| compound | symmetry | functional | work function [eV] |
|---|---|---|---|
| (111) cubic LaTa<sub>3</sub>O surface | Pm-3m | ML-r²SCAN | 3.59 |